* sodium iodate (space group R3c, no. 161): ML-r²SCAN CBM effective mass 0.90 mₑ
* strontium aluminate (space group Pnma, no. 62): ML-r²SCAN CBM effective mass 0.59 mₑ
* CsO2 (space group P21): ML-r²SCAN CBM effective mass 10.0 mₑ
* C6H9Hf3O5 (space group P-1, no. 2): ML-r2SCAN+rVV10 CBM effective mass 5.6 mₑ